Neural-network predictions for possibly hypothetical materials (not first-principles results).

[ML-r2SCAN+rVV10] F4̄3m InP(110) covered by I4mm Pb₂ZrTiO₆(100) [perovskite (110)]: interface dipole = -0.74 eV